compound  space group  theory  result
ScZr₃N₃  Pm3̄m, No. 221  ML-r²SCAN  formation energy -1.65 eV per atom
orthorhombic CaNb₂O₆ (110) on top of orthorhombic SrCaGe (101)  -  ML-r2SCAN+rVV10 with HSE06 band edges  valence offset (film less substrate) -4.40 eV